Values estimated by a neural network for possibly hypothetical materials.

formula & symmetry & case & functional & E_vac − E_VBM [eV] \\
\hline
Tl2Mg3Te4 (thallium magnesium telluride) & Ibam & (010)-oriented surface, from the bulk band edges & ML-hybrid DFT (HSE06) & 5.28 \\
ZrO2 & Pca21 & (100) surface, from the bulk band edges & ML-hybrid DFT (HSE06) & 8.50 \\
CaSrTa2O7 (calcium strontium tantalum oxide) & Immm & (001)-oriented surface, from the bulk band edges & ML-hybrid DFT (HSE06) & 6.15 \\
Gd2S3O3 & P2_1 & (101)-oriented surface, from the bulk band edges & ML-r2SCAN+rVV10 & 5.54 \\
ZnV2O6 (zinc vanadium oxide) & P-1 & (010)-oriented surface, from the bulk band edges & ML-r2SCAN+U & 8.14 \\
CrHg(O2)2 & P-1 & (-213) surface, from the bulk band edges & ML-DFT (r2SCAN) & 7.52 \\
Y7B16SbMo8O48 & R-3 & (4-1-32)-oriented surface, from the bulk band edges & ML-DFT (r2SCAN) & 5.37 \\
ordered Sr0.5Ca0.5O & Pnma & (100)-oriented surface, from the bulk band edges & ML-hybrid DFT (HSE06) & 4.68 \\
CaFe2O4 (calcium iron oxide) & Cmcm & (130)-oriented surface, from the bulk band edges & ML-hybrid DFT (HSE06) & 5.39 \\
SrO2 (strontium oxide) & Pna2_1 & (110)-oriented surface, from the bulk band edges & ML-DFT (r2SCAN) & 4.39 \\
Bi2Ge3S6 & C2/m & (131)-oriented surface, from the bulk band edges & ML-r2SCAN+rVV10 & 4.75 \\
TlSbP2Se6 & P21 & (11-1) surface, from the bulk band edges & ML-hybrid DFT (HSE06) & 5.97 \\
KTlRe2O8 (potassium thallium rhenium oxide) & Pmn2_1 & (100)-oriented surface, from the bulk band edges & ML-hybrid DFT (HSE06) & 7.82 \\
FrOsCl6 & C2/c & (100) surface, from the bulk band edges & ML-r2SCAN+rVV10 & 6.67 \\
Ga2S3 (gallium sulfide) & P6_1 & (10-10)-oriented surface, from the bulk band edges & ML-r2SCAN+rVV10 & 6.19 \\
ordered Zn0.2Mg0.8O & C2/m & (31-2)-oriented surface, from the bulk band edges & ML-r2SCAN+U & 5.24 \\
Zn4CdCu2Si4S6 & Pmn21 & (010) surface, from the bulk band edges & ML-DFT (r2SCAN) & 4.67 \\
PbBrCl & Pnma & (101)-oriented surface, from the bulk band edges & ML-r2SCAN+rVV10 & 7.25 \\
Sr2CaIn2P4 (strontium calcium indium phosphide) & C2/m & (100)-oriented surface, from the bulk band edges & ML-hybrid DFT (HSE06) & 4.50 \\
NaF (sodium fluoride) & F-43m & (110)-oriented surface, from the bulk band edges & ML-hybrid DFT (HSE06) & 8.63 \\
CaMg2Sb2 (calcium magnesium antimonide) & P-3m1 & (0001)-oriented surface, from the bulk band edges & ML-r2SCAN+rVV10 & 3.75 \\
Ba3Y2O6 (barium yttrium oxide) & I4/mmm & (001)-oriented surface, from the bulk band edges & ML-DFT (r2SCAN) & 4.39 \\
Sr4LiSn5BiTe4Se4 & Pnma & (001) surface, from the bulk band edges & ML-r2SCAN+rVV10 & 4.49 \\
PbMoNiO5 & C2/c & (001) surface, from the bulk band edges & ML-r2SCAN+U & 6.66 \\